ML estimates (not calculations)

hexagonal Rb3Ta3Si2O13 (#189)
functional: ML-DFT-r2SCAN
θ_Debye: 488 K

orthorhombic Co4NiMn (#63)
functional: ML-DFT-r2SCAN
magnetic energy difference ΔE = E_other − E_FM (lowest-energy other order): 81 meV per magnetic atom